A fitted model's guesses for materials that may not exist

With ML-DFT-r2SCAN, we obtain for the calcium niobium oxide CaNb4O11 in P6322, No. 182 an optical dielectric constant of 5.64. With ML-DFT-HSE06, we obtain for the calcium tungsten oxide Ca2WO5 in P21/c, No. 14 an optical dielectric constant of 3.93. With ML-DFT-r2SCAN, we obtain for Sr2Be3CdSe2S4 in P1, No. 1 a clamped-ion permittivity ε_∞ computed with the r2SCAN functional of 5.12. Calculations on Cs3P in P63/mmc with ML-r2SCAN and r2SCAN+rVV10 yield an optical dielectric constant of 6.94. Calculations on Ca2SF2 in P32, No. 145 with ML-DFT-r2SCAN yield a clamped-ion permittivity ε_∞ computed with the r2SCAN functional of 3.32. With ML-DFT-r2SCAN, we obtain for Mg2Bi4Au6O17 in Fdd2 a clamped-ion permittivity ε_∞ computed with the r2SCAN functional of 6.50. Calculations on GaPSe2S2 in P1, No. 1 with ML-r2SCAN and r2SCAN+rVV10 yield an optical dielectric constant of 6.07. Calculations on the manganese vanadium oxide MnVO4 in C2/m, No. 12 with ML-HSE06, on the structure from r2SCAN+U yield an optical dielectric constant of 5.07.